A fitted model's guesses for known or invented materials (not calculations)

ML-r²SCAN+rVV10 gives Rb7PTe2 (Cmc21, No. 36) a cohesive energy of 2.22 eV/atom.

ML-r²SCAN predicts that V3Fe20Ge6 (Fm-3m) has a cohesive energy of 4.54 eV/atom.

ML-r²SCAN gives Ba2MgZn4Ga3 (P-4m2, No. 115) a cohesive energy of 2.35 eV/atom.

ML-r²SCAN gives NbPt5Al (P4/mmm, No. 123) a cohesive energy of 6.31 eV/atom.

ML-r²SCAN predicts that SrAl10Ga2Pd3 (Fm-3m, No. 225) has a cohesive energy of 3.93 eV/atom.

ML-r²SCAN gives Li8CaCdO4 (P63/mmc, No. 194) a cohesive energy of 3.59 eV/atom.

ML-r²SCAN gives Ni3GaZn5 (C2/c, No. 15) a cohesive energy of 2.89 eV/atom.

ML-r²SCAN+rVV10 gives Ca2ScSe3 (P3, No. 143) a cohesive energy of 4.91 eV/atom.

ML-r²SCAN predicts that Ag16Ge15Te (Pm, No. 6) has a cohesive energy of 3.19 eV/atom.

ML-r²SCAN predicts that Y4Fe3Cu18Ge15 (Cmc21) has a cohesive energy of 4.21 eV/atom.

ML-r²SCAN predicts that BaLa9In7Ag14 (P4/m, No. 83) has a cohesive energy of 3.45 eV/atom.

ML-r²SCAN predicts that Ti3Ir2Pd2Sn4 (Pm, No. 6) has a cohesive energy of 5.13 eV/atom.

ML-r²SCAN gives Fe2Ni3Ge2 (P-4m2, No. 115) a cohesive energy of 4.58 eV/atom.

ML-r²SCAN gives KBaYWO6 (P4/nmm, No. 129) a cohesive energy of 6.22 eV/atom.

ML-r²SCAN+rVV10 predicts that C13H24BrAsO (P2/m, No. 10) has a cohesive energy of 4.25 eV/atom.

ML-r²SCAN gives CdCu(PO4)(OH) (P212121, No. 19) a cohesive energy of 4.44 eV/atom.